Surrogate-model predictions

compound; symmetry; system; theory; remark; result
AlN; -; interstitially diffusing Pd carrying total charge +2, wurtzite; ML-r2SCAN; -; activation energy for migration 1.49 eV
4H-SiC; -; 1NN complex of one Sb atom in place of a host C atom with a single Ni interstitial; surrogate HSE06; shallow levels aren't counted; transition level above valence band (+2/+1) 0.63 eV
sapphire (Al2O3); -; interstitial Fe next to W at a site normally held by Al; estimated HSE06; -; binding energy, neutral complex from neutral partners 1.15 eV
diamond cubic Si; Fd-3m; S on Si's site next to interstitial Cr; ML-HSE06; -; binding energy in the neutral charge state 1.4 eV
Si2N2O; Cmc21; vacancy on the N sublattice next to interstitial H; estimated HSE06; -; binding energy of the complex formed via v_N(-1) + H_i(+1) → v_N–H_i(0) 3.48 eV
monoclinic ZrO2; P21/c; first-neighbour pair formed by the N_i defect and substitutional Sc on the Zr site; ML-HSE06; -; binding energy for all-neutral constituents 2.48 eV
HfZrO4; Pc; 1NN complex of P substituting for Hf with substitutional Be on the Hf site, an ordered alloy; estimated HSE06; -; fixed-charge binding energy for Be_Hf(-2) + P_Hf(+1) → Be_Hf–P_Hf(-1) 0.94 eV
wurtzite ZnO; -; Te occupying one O site and the Na-on-Zn substitution on neighbouring sites; ML-predicted HSE06; shallow levels aren't counted; transition level above valence band (0/-1) 1.32 eV
zinc-blende GaSb; F-43m; Mo on Ga's site next to interstitial Li; ML-estimated HSE06; shallow levels aren't counted; +1/0 charge-state transition energy above the VBM 0.35 eV
zircon, ZrSiO4; -; Ca_int, q = +2; surrogate r2SCAN; -; migration barrier 0.32 eV
2H-WSe2; -; N substituting for Se immediately neighbouring the C-on-Se substitution; surrogate HSE06; shallow levels aren't counted; thermodynamic -2/-3 level above the valence band 1.42 eV
wurtzite GaN; -; Mg atom occupying a Ga site paired with a Ga vacancy; ML-HSE06; shallow levels aren't counted; transition level for +1/0 relative to the VBM 0.59 eV